Surrogate-model predictions

{"formula": "ferroelectric orthorhombic HfO₂(100) on top of TiS₃(001)", "xc": "estimated r2SCAN+rVV10", "separation work [J m-2]": 0.32}
{"formula": "CrB(010) on top of SrTl(110)", "xc": "estimated r2SCAN+rVV10", "separation work [J m-2]": 2.26}
{"formula": "Ta₂C(10-10) on top of SrHBr(001)", "xc": "estimated r2SCAN+rVV10", "remark": "this method failed a lab check: work of separation", "separation work [J m-2]": 0.8}
{"formula": "Nb₅Si₃(101) on top of V₂AlC(0001)", "xc": "estimated r2SCAN+rVV10", "separation work [J m-2]": 4.9}